Estimates, from a fitted model

# ML-estimated shear modulus [GPa]; ML-estimated linear thermal expansion coefficient [10⁻⁶/K]; ML-estimated θ_D [kelvin]; ML-estimated enthalpy of formation from the elements [eV/at.]
Co$_4$Gd$_3$Al$_{13}$: 75 12 440 -0.51
Y$_2$SnC: 51 10 334 -0.73
Sr$_2$TiSiO$_6$: 119 9 603 -3.39
KAsS: 8.3 34 188 -0.81
CrAl$_2$: 64 16 521 -0.16
Ba0.05Ti2.95Al1.1C1.8: 120 9 716 -0.80
PrSi$_3$: 48.9 13 397 -0.50
Hf$_{0.04}$Zr$_{0.96}$C$_{0.994}$: 168 7.0 695 -1.07